(100) Hf6FO8 surface [#225] by ML-r2SCAN -> Ead of H using r²SCAN -0.91 eV
hexagonal Si3N4(0001) on a tetragonal HfO2(100) substrate by ML-r2SCAN+rVV10 (remark: this method failed a lab check) -> work of separation 3.17 J/m^2